Output of a DFT surrogate for possibly hypothetical materials (not first-principles results):

ML-r²SCAN+rVV10 shifted to the HSE06 gap gives CsKPuF₆ [P3̄1c] a lowest photon energy with direct absorption coefficient α_dir ≥ 1 μm⁻¹ of 6.54 eV.